ML estimates for materials that may not exist (not first-principles results):

orthorhombic Ga<sub>2</sub>TiO<sub>5</sub> (Cmc2<sub>1</sub>, #36)
functional: ML-HSEsol, of the electrons alone, at long wavelengths
index of refraction (n): 2.0

orthorhombic BeV<sub>2</sub>O<sub>5</sub> (Cmcm, #63)
functional: ML-HSE06
index of refraction (n): 2.0